At the ML-r²SCAN+rVV10 level, a dilute Hf dopant in elemental antimony (Sb) [R-3m] shows a heat of solution from its element of 0.71 eV.

At the ML-r²SCAN+rVV10 level, a dilute Ti dopant in arsenic (As) [R-3m] shows a heat of solution from its element of -0.27 eV.

According to ML-DFT-r2SCAN, a dilute Y solute in Cu [Fm-3m] has a heat of solution from its element of 1.07 eV.

According to ML-r²SCAN+rVV10, a dilute Si dopant in elemental bismuth (Bi) [C2/m] has a heat of solution from its element of 1.05 eV.